Values estimated by a neural network for known or invented materials.

Task: estimate the ML-HSE06 result for C on P's site in SrIn2P2 in P63/mmc (remark: further charges may be stable).
Answer: trap level Et − Ev (0/-1) 0.0 eV

Q: What does ML-HSE06 give for CuNiS2 in I-42d?
A: The predicted E_gap is 0.0 eV.

Q: What does ML-r2SCAN give for Cr₀.₆₈Si₀.₃₂ glass (2.861 g/cm3) (remark: a learned potential made the glass)?
A: The static dielectric constant is 17.

Task: estimate the ML-r²SCAN+rVV10 result for amorphous Y62Hf30Mo4Al4 oxide (remark: a learned potential made the glass).
Answer: Young's modulus 122 GPa

Q: What does ML-r2SCAN give for a neutral nitrogen vacancy defect (v(N)) in Hf₂LuN₃ in Immm (N-rich growth conditions)?
A: The formation energy is 4.0 eV.

Task: estimate the ML-r²SCAN+rVV10 result for 1L HfSe₂ in contact with Ti₂CCl₂.
Answer: work of adhesion W_adh for rigid separation 0.2 J m-2

Q: What does ML-r²SCAN with HSE06 band edges give for the interface between Ti₃Pd₅ and Ga₂AsSb(001) (remark: this method failed a lab check)?
A: The electron barrier height is 0.1 eV.

Q: What does ML-r2SCAN give for Cd and Cu on each other's sites in Cu2CdSnS4 in Pmn21 (charge: 0)?
A: The site-exchange energy for two neighboring atoms is 0.3 eV.

Q: What does ML-r2SCAN give for the interface between AuCu and AlN(0001)?
A: The interface energy is 1.9 J m-2.

Q: What does ML-r²SCAN+rVV10 with HSE06 band edges give for cubic GaN(100) on a Si₃Ge(110) [diamond structure (100)] substrate?
A: The valence band lineup (film measured from the substrate) is -1.7 eV.

Task: estimate the ML-r2SCAN result for a stack with a mixed oxide of germanium (75%) and tungsten (25%) between amorphous SiO₂ and amorphous HfO₂ (remark: a learned potential made the glass; this method failed a lab check; the HfO2 is largely crystalline).
Answer: Vt shift -0.16 V

Q: What does ML-r²SCAN with HSE06 band edges give for the interface between YIr and Cd₂SeTe(001) (remark: this method failed a lab check)?
A: The electron barrier height is -0.2 eV.

Q: What does ML-r2SCAN give for amorphous Ga52In41Ni7 oxide (remark: a learned potential made the glass)?
A: The static dielectric constant is 14.

Task: estimate the ML-r²SCAN+D4 result for the (001) facet of SnGe₂Te₆ in P4₁22.
Answer: workfunction 5.0 eV

Task: estimate the ML-r²SCAN+rVV10 result for Pd(001) on Al-ended Ti3AlC2(0001) (312 MAX structure) (remark: this method failed a lab check).
Answer: separation work 4.8 J m-2

Task: estimate the ML-r²SCAN+rVV10 result for Zr₃Te(110) on top of SrN₆(011) (remark: this method failed a lab check).
Answer: ideal work of separation (W_sep) 3.2 J m-2

Q: What does ML-RPBE give for the (101̄0) facet of IrZr₆Te₂ in P6̄2m?
A: The C adsorption energy (RPBE) is 1.2 eV.

Q: What does ML-HSE06 give for Ga₂Zn₇Cu₂ in C2/m?
A: The predicted E_gap is 0.0 eV.

Task: estimate the ML-HSE06 result for amorphous Te₀.₄₂Ge₀.₂₃Si₀.₁₃As₀.₁₁Se₀.₁₁ (remark: a learned potential made the glass).
Answer: predicted electronic band gap ignoring tail states 1.5 eV

Q: What does ML-r2SCAN give for the interface between Mo₂C and ZnS(110)?
A: The interface energy is 1.6 J m-2.

Q: What does ML-HSE06 give for Zn₃SrSe₄ in R3̄m?
A: The predicted E_gap is 1.5 eV.

Q: What does ML-r2SCAN give for a neutral silver vacancy defect (v(Ag)) in AgTiSc₄TbP₇ in P2₁/m (Ag-rich growth conditions)?
A: The formation energy is 0.7 eV.

Task: estimate the ML model of a dielectric-dependent hybrid + SOC result for β-Al₁.₂₅In₀.₂₅Ga₀.₅O₃/β-Al₁.₅In₀.₂₅Ga₀.₂₅O₃ on a (2̄01) β-Ga₂O₃ substrate (remark: this method failed a lab check).
Answer: valence band lineup (first layer measured from the second layer) 0.1 eV

Task: estimate the ML-r²SCAN+rVV10 result for amorphous GaBOx (Ga:B = 51:49) (remark: a learned potential made the glass).
Answer: formation energy per atom -2.2 eV/atom